# Learned estimates of DFT results

ML-r²SCAN on a learned potential's paths predicts that vacancy-mediated Ba self-diffusion in Ba₁₆Si₁₇N₃₄ (F4̄3m) (path: the easiest) has an activation barrier for hopping of 1.77 eV.
ML-DFT-HSE06 gives SrGe₅Mo₂O₁₂ (R3) (remark: without LO-TO splitting) a highest optical phonon frequency at Γ of 847 1/cm.